Estimated by a model fitted to DFT

formula  functional  remark  result
Li<sub>3</sub>PO<sub>4</sub>(100) [Pnma] covered by NbP(101) [I4<sub>1</sub>md]  ML-r2SCAN+rVV10  this method failed a lab check: work of separation  work of separation per unit area 0.67 J/m2
F-43m TiPtGe(100) on P63/mmc Na3P(0001)  ML-r2SCAN+rVV10  -  work of separation per unit area 1.43 J/m2
NaCl(100) [Fm-3m] covered by ZnS(100) [F-43m]  ML-r2SCAN+rVV10  -  work of separation per unit area 0.5 J/m2
Im-3m K(110) on Pm-3m FeRh(100)  ML-r2SCAN+rVV10  -  work of separation per unit area 1.28 J/m2
RbLaSe<sub>2</sub>(0001) [R-3m] covered by Sm<sub>2</sub>O<sub>2</sub>S(0001) [P-3m1]  ML-r2SCAN+rVV10  -  work of separation per unit area 0.1 J/m2
P4/mcc NbTe4(100) on R-3m KErS2(10-14)  ML-r2SCAN+rVV10  this method failed a lab check: work of separation  work of separation per unit area 0.37 J/m2
Fm-3m Al(100) on P-421m BaTe3(001)  ML-r2SCAN+rVV10  this method failed a lab check: work of separation  work of separation per unit area 0.99 J/m2
TiH<sub>2</sub>(101) [I4/mmm] covered by W<sub>2</sub>C(010) [Pbcn]  ML-r2SCAN+rVV10  -  work of separation per unit area 3.63 J/m2
Si(110) [Fd-3m] covered by Yb(100) [Fm-3m]  ML-r2SCAN+rVV10  this method failed a lab check: work of separation  work of separation per unit area 2.79 J/m2
CdSe(11-20) [P6<sub>3</sub>mc] covered by Ca<sub>2</sub>Si(001) [Pnma]  ML-r2SCAN+rVV10  -  work of separation per unit area 1.18 J/m2
Ta(110) on KCl(001) (rock salt structure)  ML-r2SCAN+rVV10  this method failed a lab check: a work of adhesion's change between two substrates  interface separation energy 0.41 J/m2
Ga<sub>2</sub>Te<sub>5</sub>(100) [I4/m] covered by Ni<sub>2</sub>In<sub>3</sub>(10-10) [P-3m1]  ML-r2SCAN+rVV10  this method failed a lab check: work of separation  work of separation per unit area 1.12 J/m2
Fe<sub>3</sub>Al<sub>2</sub>Si<sub>4</sub>(010) [Cmcm] covered by DyH<sub>2</sub>(111) [Fm-3m]  ML-r2SCAN+rVV10  -  work of separation per unit area 2.11 J/m2
IrP<sub>3</sub>(100) [Im-3] covered by Ba<sub>2</sub>CaWO<sub>6</sub>(110) [I4/m]  ML-r2SCAN+rVV10  -  work of separation per unit area 1.38 J/m2
P42/n Zr3Si(110) on C2/m Ni3Sn4(100)  ML-r2SCAN+rVV10  -  work of separation per unit area 3.52 J/m2
MoB<sub>2</sub>(10-14) [R-3m] covered by ScSi(010) [Cmcm]  ML-r2SCAN+rVV10  -  work of separation per unit area 2.51 J/m2